Rough figures, taken from calculations and perturbed at random

Formula & System & Functional & Result \\
\hline
silicon & Sn on Si's site next to interstitial C & approximate HSE06 & energy lowering upon pairing, Sn_Si(0) + C_i(-1) → Sn_Si–C_i(-1) 0.47 eV \\
alpha-GaN & Be interstitial as a nearest neighbour of the Al-on-Ga substitution & approximate HSE06 & binding energy evaluated at the valence band's top -0.16 eV \\